README: all listed values are machine-learned estimates of what the stated method would give and should not be cited as calculations or measurements. Some random noise has been added.

Evaluating the binding energy (separated minus paired, all defects neutral) for a pair of adjacent defects in SiGe, ordered as zinc blende (the real alloy is random) comprising a single F interstitial and a single N atom replacing Ge with ML-estimated HSE06 gives about 2.6 eV.
The ML-estimated HSE06 data give the pairwise binding energy for the nearest-neighbour pair of the Zn-on-Si substitution and a single Pd interstitial in SiGe (remark: all defects neutral) as 1.9 eV.
The total binding energy (energy released on assembling the neutral cluster from isolated neutral defects) that ML-estimated HSE06 assigns to the Be3BV complex in Si (Fd-3m) is 4.6 eV.
Based on ML-estimated HSE06, the binding energy for a complex of a single Ta atom replacing Ge and one Se atom in place of a host Ge atom at nearest-neighbour separation in Ge (Fd-3m) (remark: all defects neutral) is estimated at 1.59 eV.
The ML-estimated HSE06 number for the neutral-pair binding energy (positive when the pair is more stable than its separate neutral parts) of the Li_i defect paired with the Nb interstitial at nearest-neighbour distance in Ge (Fd-3m) is about 1.1 eV.
For the pair binding energy (neutral charge states, negative if unbound) for an extra Cu atom between lattice sites and interstitial Co in adjacent positions in the germanium lattice, the ML-estimated HSE06 value is 0.7 eV.
Our ML-estimated HSE06 estimate of the sequential binding energy (energy with which the preformed neutral cluster holds one further neutral interstitial) for Zn at an interstitial site trapped by a vacancy decorated with three B on adjacent substitutional sites in germanium is 4.6 eV.
With ML-estimated HSE06, the defect-pair binding energy for SiGe, ordered as zinc blende (the real alloy is random) containing the V_Si defect and the Ru-on-Si substitution as nearest neighbours (remark: all defects neutral) is about 0.50 eV.
For a system consisting of silicon with substitutional Cu sitting right next to the Nb_i defect, the ML-estimated HSE06 pairing energy (isolated neutral defects minus neutral pair, positive if bound) is about 2.3 eV.
